Machine-learning estimates, not calculations

formula & space group & system & method & result \\
\hline
wurtzite GaN & - & nearest-neighbor pair of an extra, interstitial F atom and a vacant N site & ML-predicted HSE06 & defect-pair binding energy for v_N(+1) + F_i(-1) → v_N–F_i(0) 1.72 eV \\
β-Ga2O3 & - & complex of Mo substituting for Ga and a H atom at an interstitial site & estimated HSE06 & binding energy (positive if they attract) (between neutral defects) 0.1 eV \\
monoclinic ZrO2 & - & W_Zr-K_i complex & ML-HSE06 & binding energy when E_F lies at mid-gap -0.11 eV \\
zinc-blende CdTe & - & single C atom replacing Cd next to a single Ag atom replacing Cd & estimated HSE06 & binding energy when E_F lies at the valence band's top 0.53 eV \\
4H-SiC & - & substitutional Si on the C site and In on the C sublattice on neighbouring sites & surrogate HSE06 & binding energy (positive if they attract) (In_C(+2) + Si_C(+1) → In_C–Si_C(+3)) 0.72 eV \\
A-type La2O3 & - & first-neighbour pair formed by the Zn_La substitutional defect and an extra Na atom between lattice sites & surrogate HSE06 & binding energy (positive if they attract) (Zn_La(0) + Na_i(+1) → Zn_La–Na_i(+1)) 0.65 eV \\
monoclinic HfO2 & - & Lu on Hf's site next to interstitial N & ML-HSE06 & binding energy when E_F lies at the conduction band's bottom -0.39 eV \\
α-Al2O3 & R-3c & Fe on Al's site next to Y on Al's site & ML-predicted HSE06 & binding energy (positive if they attract) (between neutral defects) 0.17 eV \\
rutile SnO2 & - & aluminum atom occupying a tin site next to chlorine on the oxygen site & ML-predicted HSE06 & binding energy (positive if they attract) (Al_Sn(0) + Cl_O(+1) → Al_Sn–Cl_O(+1)) 0.98 eV \\
zinc-blende InP & F-43m & nearest-neighbor pair of an Y atom occupying an In site and a Ga atom occupying a P site & ML-HSE06 & energy released by the reaction Ga_P(+2) + Y_In(0) → Ga_P–Y_In(+2) 0.26 eV \\
wurtzite ZnO & - & Si on Zn's site next to interstitial Mn & ML-predicted HSE06 & E_B (neutral) 0.38 eV \\
α-quartz SiO2 & - & nearest-neighbour pair of P at a site normally held by O and the Cd-on-Si substitution & ML-estimated HSE06 & binding energy at E_F = the valence band's top 7.35 eV \\